Rough figures, taken from calculations and perturbed at random

formula, case, method, remark, result
wurtzite AlN, beryllium at an aluminum site next to silicon at an aluminum site, approximate HSE06, -, transition level for +1/0 relative to the VBM 0.44 eV
β-Ga2O3, Hf occupying one Ga site as a nearest neighbour of Hf occupying one Ga site, approximate HSE06, -, binding energy (attraction positive) for Hf_Ga(+1) + Hf_Ga(+1) → Hf_Ga–Hf_Ga(+2) -0.25 eV
Si-I, complex of gold in place of one silicon atom and a manganese atom at an interstitial site, approximate HSE06, -, fixed-charge binding energy (q = 0) 1.46 eV
"crystalline InGaZnO4, with Ga and Zn ordered in rows", vacant Ga site next to an O vacancy, approximate HSE06, the host may rearrange around v_Ga–v_O(+2); a lower state of v_Ga–v_O(+2) may be missing, charge transition level (+2/0) below the conduction band minimum 1.95 eV